# Properties predicted by machine learning for real and hypothetical materials (not first-principles results)

[ML-r²SCAN+U+rVV10] CuRuO4 (I41/a): solar absorptivity of the opaque material = 61.8 %